Surrogate-model predictions for real and hypothetical materials (not first-principles results)

- ZrNi2Ru in Cmcm, (110) surface: ML-DFT-r2SCAN surface energy 2.30 J/m²
- ScNbPd2Sn2 in Pmn21: ML-DFT-r2SCAN electronic permittivity 21.3
- Hf2NbVTe2 in P4mm, (001) surface: ML-r2SCAN+D4 surface energy 0.19 J/m²
- argyrodite Ag₈GeS₆, Sb atom occupying a Ge lattice site (Sb_Ge): ML-r2SCAN with HSE06 band edges (remark: further charges may be stable) transition level above valence band (0/-1) 1.26 eV